Estimated by a model fitted to DFT

{"formula": "P6/mmm LaCu2(0001) on P63/mmc Ti3Al(0001)", "xc": "ML-r2SCAN+rVV10", "work of separation [J/m²]": 3.42}
{"formula": "Pm-3m YAg(111) on Pnma PdSi(101)", "xc": "ML-r2SCAN+rVV10", "work of separation [J/m²]": 2.46}
{"formula": "film of Mo2N (101) on Co2MnGa (100)", "xc": "ML-r2SCAN+rVV10", "work of separation [J/m²]": 5.12}
{"formula": "Ni (001)/VSi2 (11−21) interface", "xc": "ML-r2SCAN+rVV10", "remark": "this method has passed no lab check, and failed one on pairs that react", "work of separation [J/m²]": 4.55}